Calculated results with some random noise added

{"formula": "HfO2", "sg": "Pca21", "case": "nearest-neighbor pair of Sc replacing a Hf atom and a La_Hf substitution", "xc": "approximate HSE06", "remark": "the host may rearrange around La_Hf–Sc_Hf(+2); the host may rearrange around La_Hf–Sc_Hf(+1)", "thermodynamic +2/+1 level above the valence band [eV]": -0.02}